Compound	Symmetry	Functional	Shear modulus [GPa]
La2Pt4In5 intermetallic	Pm	ML-DFT-r2SCAN	32.7